Machine-learning estimates for possibly hypothetical materials:

| formula | space group | functional | remark | result |
|---|---|---|---|---|
| cadmium(0001) deposited on sodium tantalate (010) (orthorhombic perovskite structure) | - | ML-r²SCAN+rVV10 with HSE06 band edges | - | n-type Schottky barrier 0.46 eV |
| Bi₄AlHo₃Ba₈O₂₄ | P1, No. 1 | ML-r²SCAN+U | - | modulus of rigidity 67 GPa |
| SrZn4Ge | P-6m2 | ML-r²SCAN | - | ωp 5.32 eV |
| Nb3Pt on CdS(0001) | - | ML-r²SCAN with HSE06 band edges | this method failed a lab check | n-type Schottky barrier -0.20 eV |